Estimates from a network trained on simulations for real and hypothetical materials (not calculations)

tetragonal Co₄PdO₅ (P4₂/m) | ML-r2SCAN, quasi-harmonic to first order | mean linear thermal expansion at 300 K by r2SCAN: 5.4 10⁻⁶/K
orthorhombic Tl₂BeF₄ (100) with a β-PbF₂ (111) overlayer | ML-r2SCAN+rVV10 with HSE06 band edges | valence offset (film less substrate): -0.28 eV
cubic Ni₃ZnO₄ (P4̄3m), Yb(Zn), growth conditions most conducive to defect formation | ML-r2SCAN with HSE06 band edges (remark: further charges may be stable) | formation energy with Fermi level in mid gap: 0.87 eV
monolayer MoSSe (Se side down) supported on In (101) | ML-r2SCAN+rVV10 with HSE06 band edges (remark: this method failed a lab check) | electron barrier: 0.55 eV
Fm-3m Ni(100) on R-3m BaTiF6(11-20) | ML-r2SCAN+rVV10 with HSE06 band edges (remark: this method failed a lab check) | electron barrier: 0.58 eV
monolayer SnS supported on Pd (100) | ML-r2SCAN+rVV10 | unrelaxed work of separation: 2.48 J/m²
trigonal Li₂PbO₂ (P3̄m1) | ML-DFT (r2SCAN) | estimated band gap: 2.47 eV
interface of BaZr₀.₇₅Ti₀.₂₅O₃ with Sr₀.₅Ca₀.₅TiO₃, pseudomorphic on SrTiO₃(001) | an ML model of a dielectric-dependent hybrid with spin–orbit coupling (remark: this method failed a lab check) | electron barrier from the first layer into the second: -0.39 eV